Approximate values from a learned model for real and hypothetical materials.

According to ML-r2SCAN + spin-orbit coupling, ZnHBr in Ima2 has a conduction-band spin-splitting coefficient α of 0.1124 eV Å. According to ML-r2SCAN + spin-orbit coupling, Ce2YCuS5 in Pnma has a conduction-band spin-splitting coefficient α of 0.0000 eV Å. At the ML-r2SCAN + spin-orbit coupling level, the aluminum zirconium fluoride AlZr3F15 in P-1, no. 2 shows a conduction-band spin-splitting coefficient α of 0.0000 eV Å. According to ML-r2SCAN + spin-orbit coupling, WCsOF6 in Cm, no. 8 has a conduction-band spin-splitting coefficient α of 0.0790 eV Å.